Surrogate-model predictions for materials that may not exist.

ML-hybrid DFT (HSE06) run on AgAuS2 (silver gold sulfide) in P21/c, Ag on the Au site (remark: further charges may be stable) finished: (0/−1) charge transition level above the VBM = 0.8 eV
ML-r²SCAN with HSE06 band edges run on Mg3TeO6 (magnesium orthotellurate) in R-3, Mg-site Li (remark: further charges may be stable) finished: (0/−1) charge transition level above the VBM = 1.7 eV
ML-r²SCAN with HSE06 band edges run on BNa3P2 in P21/c, Na-site Ni (remark: further charges may be stable) finished: (0/−1) charge transition level above the VBM = 1.9 eV
ML-r²SCAN+rVV10 with HSE06 band edges run on BaMnS3 (barium manganese sulfide) in C2/c, S vacancy (remark: further charges may be stable) finished: (0/−1) charge transition level above the VBM = 0.9 eV
ML-r²SCAN+rVV10 with HSE06 band edges run on Cd3BeTe4 (cadmium beryllium telluride) in I-42m, Cd-site Li (remark: further charges may be stable) finished: (0/−1) charge transition level above the VBM = 0.1 eV
ML-hybrid DFT (HSE06) run on As2O2Se in P21/c, O-site Cl (remark: further charges may be stable) finished: (0/−1) charge transition level above the VBM = 1.8 eV
ML-r²SCAN+rVV10 with HSE06 band edges run on AsIn4P3 in Amm2, P-site C (remark: further charges may be stable) finished: (0/−1) charge transition level above the VBM = 0.0 eV
ML-hybrid DFT (HSE06) run on InS3Si in P-31m, S-site N (remark: further charges may be stable) finished: (0/−1) charge transition level above the VBM = 0.8 eV